{"formula": "single-layer antimony telluride/cobalt disilicide (110)", "xc": "ML-r2SCAN+rVV10 with HSE06 band edges", "remark": "this method failed a lab check", "barrier height Φ_Bn [eV]": -0.1}
{"formula": "B2BeFe4W", "sg": "I4/mcm", "xc": "ML-r2SCAN", "bulk modulus B_0 [GPa]": 213}
{"formula": "MgPd4O5", "sg": "C2/c", "xc": "ML-r2SCAN+U", "bulk modulus B_0 [GPa]": 169}
{"formula": "junction between β-Al1.25Ga0.75O3 and β-Ga2O3 on a (010) β-Al0.75In0.5Ga0.75O3 substrate", "xc": "an ML model of a dielectric-dependent hybrid+SOC", "remark": "this method failed a lab check", "band offset VBM(β-Al1.25Ga0.75O3) − VBM(β-Ga2O3) [eV]": -0.1}